Values estimated by a neural network for possibly hypothetical materials (not first-principles results)

Within ML-r²SCAN with HSE06 band edges, Ga on Sn's site in Sn2GeO6 [Pnnm] (in the growth that favours it most) (remark: further charges may be stable) is found to have a formation energy with the Fermi level at midgap of 1.41 eV.
Within ML-r²SCAN with HSE06 band edges, La on Ba's site in BaMg3TaSi2N7 [Amm2] (in the growth that favours it most) (remark: further charges may be stable) is found to have a formation energy with the Fermi level at midgap of -0.15 eV.
Within ML-r²SCAN with HSE06 band edges, Mg on Na's site in Na2BeSi2O6 [Fdd2] (in the growth that favours it most) (remark: further charges may be stable) is found to have a formation energy with the Fermi level at midgap of -0.03 eV.
Within ML-r²SCAN with HSE06 band edges, I on Te's site in Ba3Te2O9 [P63/mmc] (in the growth that favours it most) (remark: further charges may be stable) is found to have a formation energy with the Fermi level at midgap of 0.65 eV.
The Br_{O} defect in BaMgO2 [#63] (under the most favorable growth conditions for the defect) was studied in ML-r²SCAN with HSE06 band edges (remark: further charges may be stable), where its formation energy with the Fermi level at midgap equals 0.85 eV.
Mn on Cd's site in CdZnS2 [P-4m2] was studied in an ML model of the study of a defect (r²SCAN, against HSE06's band edges) (remark: further charges may be stable), where its mid-gap defect formation energy in the most favourable chemical-potential limit equals -0.12 eV.
The Be_{Al} defect in copper aluminum diselenide [#122] (under the most favorable growth conditions for the defect) was studied in ML-r²SCAN with HSE06 band edges (remark: further charges may be stable), where its formation energy with the Fermi level at midgap equals -0.32 eV.
Within ML-r²SCAN+rVV10 with HSE06 band edges, K on Ba's site in Ba2CaTe3 [P-3m1] (in the growth that favours it most) (remark: further charges may be stable) is found to have a formation energy with the Fermi level at midgap of -0.19 eV.